# A fitted model's guesses for real and hypothetical materials (not first-principles results)

With ML-r²SCAN, we obtain for F18 Ga3 Li3 Rb4 Tl2 (0001) (P-3m1) an ionization energy of 6.26 eV.
Calculations on the (102) surface of Sr5Sb2O2 (P4/mmm) with ML-r2SCAN+rVV10 yield an ionization energy of 2.23 eV.
With ML-r2SCAN+rVV10, we obtain for the (111) surface of La2(O2)F2 (C2/m) an ionization energy of 5.73 eV.
Calculations on Ca1 Mg8 O10 Sr1 (011) (Imm2) with ML-r2SCAN+U yield an ionization energy of 4.55 eV.